Correction: the ML-estimated static dielectric constant of P4I3ClO4 is 1.85.

Bear in mind that HgNaP$_{3}$O$_{9}$ [P2$_{1}$2$_{1}$2$_{1}$] has an ML-estimated relative permittivity of 5.0.